Learned estimates of DFT results (not simulated directly)

Crystal  Theory  Remark  Electron barrier height [eV]
Fm-3m ThN(110)/R3c ZnSnO3(11-20)  ML-r2SCAN+rVV10 with HSE06 band edges  this method failed a lab check  -0.39
Fm-3m HfN(100)/Cmc21 Si2N2O(110)  ML-r2SCAN+rVV10 with HSE06 band edges  this method failed a lab check  3.19
Fm-3m Ag(110) on P-3m1 SnS2(0001)  ML-r2SCAN+rVV10 with HSE06 band edges  this method failed a lab check  0.31
I-4 Zr3Te(110)/P21/c ZrO2(111)  ML-r2SCAN+rVV10 with HSE06 band edges  this method failed a lab check  0.73
Pm-3m ErMg(100)/Fm-3m NiO(100)  ML-r2SCAN+rVV10 with HSE06 band edges  this method failed a lab check; 4f levels left out  2.29
Pnma NiSi(001)/Fm-3m LiH(100)  ML-r2SCAN+rVV10 with HSE06 band edges  this method failed a lab check  1.25
Fm-3m ZrN(100)/R3m InSe(0001)  ML-r2SCAN+rVV10 with HSE06 band edges  this method failed a lab check  0.13
Fd-3m ZrMo2(110) on Pm-3m BaZrO3(100)  ML-r2SCAN+rVV10 with HSE06 band edges  this method failed a lab check  0.89